Compound & Space group & Case & Theory & Result \\
\hline
SrYNi$_{4}$ & F-43m & (311) facet & ML-RPBE & RPBE-calculated nitrogen adsorption energy ΔE_N* -1.10 eV \\
AlAs$_{2}$ & C2/m & (20-1) facet & an ML model of the study of adsorption in HSE06+D4 (starting from r²SCAN's structures) & adsorption energy of oxygen from HSE06 with the D4 dispersion correction 0.39 eV \\
CaY2HoC5 & P2/m & (111) surface & ML-r2SCAN & energy of hydrogen adsorption with the regularized-restored SCAN (r²SCAN) functional -0.88 eV \\
Pd8SnSb2 & C2/m & (001) surface & an ML model of the study of adsorption in HSE06+D4 (starting from r²SCAN's structures) & adsorption energy of hydrogen from HSE06 with the D4 dispersion correction -0.46 eV \\
Cu3Au & Pmmn & (001) surface & an ML model of the study of adsorption in HSE06 (starting from r²SCAN's structures) & DFT-HSE06 adsorption energy of atomic oxygen 1.39 eV \\
MgCdSn2P4 & I-4 & (110) surface & an ML model of the study of adsorption in HSE06 (starting from r²SCAN's structures) & DFT-HSE06 adsorption energy of atomic oxygen 0.07 eV \\
Ag$_{2}$HgCd & Fm-3m & (110) facet & ML-RPBE & RPBE-calculated hydrogen adsorption energy ΔE_H* 0.41 eV \\
Y$_{4}$GeSe$_{3}$ & Cmmm & (201) facet & ML-RPBE & RPBE-calculated nitrogen adsorption energy ΔE_N* 0.05 eV \\
CdMg$_{3}$Te$_{4}$ & P-43m & (110) facet & an ML model of the study of adsorption in HSE06 (starting from r²SCAN+rVV10's structures) & DFT-HSE06 adsorption energy of atomic sulfur 0.21 eV \\
CaRhSb$_{2}$ & P4/nmm & (001) facet & ML-r2SCAN & energy of fluorine adsorption with the regularized-restored SCAN (r²SCAN) functional -1.79 eV \\
GaB$_{2}$ & P6/mmm & (10-11) facet & ML-RPBE & RPBE-calculated hydrogen adsorption energy ΔE_H* -0.06 eV \\
Ti$_{3}$Mg$_{22}$Cd$_{5}$ & P4 & (001) facet & ML-BEEF-vdW, on RPBE's structures & BEEF-vdW adsorption energy of CO -0.68 eV \\